compound & functional & remark & unrelaxed work of separation [J m-2] \\
\hline
In$_3$Ti/amorphous Al$_2$O$_3$ gate stack & ML-DFT-r2SCAN & a learned potential made the glass & 0.63 \\
crystalline Re$_3$Ni/amorphous HfO$_2$ gate stack, with 2 interfacial O atoms per nm² & ML-DFT-r2SCAN & a learned potential made the glass & 2.13 \\
Co$_3$Ti/amorphous SiO$_2$ gate stack & ML-DFT-r2SCAN & a learned potential made the glass & 1.71 \\
largely disordered HfPb/amorphous ZrO$_2$ gate stack & ML-DFT-r2SCAN & a learned potential made the glass & 2.46 \\
largely disordered Sc3Pt on amorphous HfSiO4 & ML-DFT-r2SCAN & a learned potential made the glass & 3.59 \\
Co$_3$Cr/amorphous SiO$_2$ gate stack & ML-DFT-r2SCAN & a learned potential made the glass & 1.16 \\
largely disordered NiTa on amorphous Al2O3 & ML-DFT-r2SCAN & a learned potential made the glass & 3.26 \\
Pt/amorphous SiO$_2$ gate stack & ML-DFT-r2SCAN & a learned potential made the glass & 0.38 \\
La$_3$Ru/amorphous HfSiO$_4$ gate stack & ML-DFT-r2SCAN & a learned potential made the glass & 2.47 \\
crystalline Zr3WN4 on amorphous HfO2 with 4.5 O/nm² between them & ML-DFT-r2SCAN & a learned potential made the glass & 5.02 \\
SrAl/amorphous Al$_2$O$_3$ gate stack & ML-DFT-r2SCAN & a learned potential made the glass & 2.05 \\
IrTa on amorphous Al2O3 & ML-DFT-r2SCAN & a learned potential made the glass & 2.88 \\
InNb/amorphous Al$_2$O$_3$ gate stack & ML-DFT-r2SCAN & a learned potential made the glass & 0.52 \\
NiCa/amorphous Al$_2$O$_3$ gate stack & ML-DFT-r2SCAN & a learned potential made the glass & 2.14 \\
LaZr/amorphous SiO$_2$ gate stack & ML-DFT-r2SCAN & a learned potential made the glass & 2.44 \\
SiNb/amorphous Al$_2$O$_3$ gate stack & ML-DFT-r2SCAN & a learned potential made the glass & 1.23 \\
largely disordered AuLa/amorphous HfO$_2$ gate stack, with 4.5 interfacial O atoms per nm² & ML-DFT-r2SCAN & a learned potential made the glass & 3.56 \\
crystalline Sr$_3$Au/amorphous Al$_2$O$_3$ gate stack, with 2 interfacial O atoms per nm² & ML-DFT-r2SCAN & a learned potential made the glass & 2.47 \\
Sb$_3$Pd/amorphous Al$_2$O$_3$ gate stack & ML-DFT-r2SCAN & a learned potential made the glass & 0.19 \\
MoBa on amorphous Al2O3 & ML-DFT-r2SCAN & a learned potential made the glass & 2.08 \\
crystalline Nb$_3$WC$_4$/amorphous HfSiO$_4$ gate stack & ML-DFT-r2SCAN & a learned potential made the glass & 0.99 \\
Mo3Ta on amorphous HfO2 & ML-DFT-r2SCAN & a learned potential made the glass & 2.88 \\
Hf$_3$Sn/amorphous SiO$_2$ gate stack & ML-DFT-r2SCAN & a learned potential made the glass & 1.32 \\
W$_3$Ti/amorphous Al$_2$O$_3$ gate stack & ML-DFT-r2SCAN & a learned potential made the glass & 2.98 \\